ZrPdIn (Pnma) was studied in ML-r2SCAN, where its ε$_{2}$^inter(0.75 eV) equals 39.2. Within ML-r2SCAN, NbVMo$_{2}$B$_{4}$ (Amm2) is found to have an elastic stiffness constant C$_{66}$ of 247.5 GPa. Within ML-r2SCAN, MoRh$_{2}$Cu (I$\bar{4}$m2) is found to have an ε$_{2}$^inter(0.5 eV) of 38.6. Within ML-r2SCAN, LaMg$_{4}$TiCu$_{2}$Se$_{8}$ (P$\bar{1}$) is found to have an upper limit of the phonon spectrum of 314 cm-1.